At the ML-r2SCAN level, the a-SiO2/a-HfO2 interface with B–Y oxide interlayer (cation ratio 75:25) (remark: a learned potential made the glass; this method failed a lab check; the HfO2 is largely crystalline) shows a change in threshold voltage of -0.229 V.
At the ML-r2SCAN level, the (102) facet of tetragonal TiFePt2 (I4/mmm) shows a specific surface energy of 2.33 J/m^2.
According to ML-r2SCAN+rVV10, amorphous Al50Y19Si17Hf14 oxynitride with 38% N (remark: a learned potential made the glass) has a density ρ of 4.65 g/cm3.
At the ML-PBEsol level, the (121) facet of orthorhombic Mo4B (Pmmn) shows a specific surface energy of 3.27 J/m^2.
According to ML-RPBE, the (101) facet of tetragonal La17Se24 (I-4) has a RPBE ΔE_ads(*N) of -1.39 eV.
According to ML-r2SCAN+rVV10 with HSE06 band edges, a film of Na (110) on Ti-terminated CaTiO3 (010) has an n-SBH of -0.12 eV.
At the ML-PBEsol+SOC level, rhombohedral ScInNiBiB2 (R3m) shows a ρ(300 K) of 18.1 micro-ohm cm.
According to ML-r2SCAN, cubic Mn32Co31 (Im-3m) has a G-modulus of 108 GPa.
According to ML-r2SCAN, LaAsPdAuO2 (Cm) has a predicted E_g of 0.00 eV.
At the ML-r2SCAN level, alpha-GaF3 (T/K = 300) shows an isotopically pure κ_ph of 12.4 W/mK.
At the ML-HSE06 level, trigonal ordered K1.5Rb0.5TaO4 (P-3m1) shows an electronic contribution to the dielectric constant of 2.46.
According to ML-LDA, the (100) facet of orthorhombic Y2Zn (Pnma) has an electron work function of 3.07 eV.